Estimates, from a fitted model

compound | ML-estimated characteristic Debye temperature [kelvin]
Ge3As8Se21: 170
Co₀.₆₉₇₅Fe₀.₂₃₂₅Se₂: 340
Ba₂CoGe₂BrO₇ [No. 100]: 310
Tb₂S₅Sn₄: 240
EuPt₅S₃ [No. 63]: 200
PrVTi: 210
LaNi₂O₂C: 380
Nb₀.₄₅Ta₀.₅₅ [No. 229]: 250
BaSiCdP₄Ni₂: 340
LuGa: 260
VSnRuW: 320
Ho4Co2O9: 390
MnAlLi₂: 390
La₂Nb₁₇: 240
Fe₄Co₀.₈₅B₂POs₀.₁₅: 500
LiTe₂: 190
Sn₀.₉Co₀.₁S₂: 240
CeTaTiVS [No. 229]: 260
K₃RuH₆: 280
Hf₁.₆Ni₂Sn₁.₄ [No. 136]: 310
Sr₂Ni₂MnAs₂S₂: 240
Lu₂InNi₂ [No. 127]: 240
Cs₃Ag₅P₄SO₁₃: 240
NbV₀.₂₅Ta₀.₇₅Al: 360